ML-r2SCAN+rVV10 gives the Ir(001)/VB(101) (CrB type) interface (remark: this method failed a lab check) a work of separation of 5.50 J/m².